formula & symmetry & system & functional & remark & result \\
\hline
ThScSiS5 & Cm & - & ML-r²SCAN+rVV10 & - & predicted band gap E$_g$ 1.15 eV \\
amorphous GaAlON (31.1 at.% Ga, 10.4 at.% Al, 51.6 at.% O and 7 at.% N) & - & - & ML-HSE06 & a learned potential made the glass & predicted E$_g$ including tail states 3.72 eV \\
Zn0.125Mg0.875S0.6875Se0.3125/GaAs0.5625Sb0.4375 on GaAs(001) & - & - & ML-HSE06 with spin–orbit coupling & this method failed a lab check & valence-band edge of Zn$_{0.125}$Mg$_{0.875}$S$_{0.6875}$Se$_{0.3125}$ above that of GaAs$_{0.5625}$Sb$_{0.4375}$ -2.49 eV \\
rhombohedral Ba$_2$BiSbO$_6$(01$\bar{1}$2)/cubic ZnGa$_2$O$_4$(110) & - & - & ML-r²SCAN+rVV10 with HSE06 band edges & - & valence-band edge of Ba$_2$BiSbO$_6$ above that of ZnGa$_2$O$_4$ 2.42 eV \\
(230)-oriented Sc$_3$InAs$_3$P surface & Pmn2$_1$ & - & ML-r²SCAN+rVV10 & - & specific surface energy 0.94 J m-2 \\
Sr3ZrSe5 & Fmmm & - & ML-r²SCAN+rVV10 & - & isotopically pure average lattice thermal conductivity at room temperature (r2SCAN, BTE) 1.63 W/(m K) \\
CsGdHgTe3 & Cmcm & Si on Hg's site & ML-r²SCAN with HSE06 band edges & further charges may be stable & (1+/0) CTL above the VBM 0.75 eV \\
PdSb$_{12}$S$_{11}$O$_{54}$ & P1 & - & ML-r²SCAN+rVV10 & - & formation energy -1.37 eV atom⁻¹ \\
aluminogermanate sodalite Na$_4$Al$_3$Ge$_3$O$_{12}$Cl & - & - & ML-r2SCAN & - & ε(0) 4.82 \\
Ba2CaO3 & Pnma & (001) surface & ML-r²SCAN+rVV10 & - & specific surface energy 0.75 J m-2 \\
In$_2$Pd$_3$PbS$_{10}$ & Pnma & - & ML-G0W0 with spin-orbit coupling & - & predicted band gap E$_g$ 1.12 eV \\
R-3m B6O(0001) on Fd-3m Ca2Nb2O7(110) & - & - & ML-r²SCAN+rVV10 with HSE06 band edges & - & valence-band edge of B$_6$O above that of Ca$_2$Nb$_2$O$_7$ -0.21 eV \\
güggenite (Cu$_2$MgO$_3$) & - & - & ML-HSE06 & - & predicted band gap E$_g$ 3.45 eV \\
Mn$_2$Co$_4$SbAs & P4/mmm & - & ML-r2SCAN & - & K$_0$ 185 GPa \\
Ti6AgSn & P6/mmm & - & ML-r2SCAN & - & K$_0$ 115 GPa \\
Sn(100) bonded to fluorite-type CdF$_2$(111) & - & - & ML-r²SCAN+rVV10 with HSE06 band edges & - & n-type Schottky barrier height 0.28 eV \\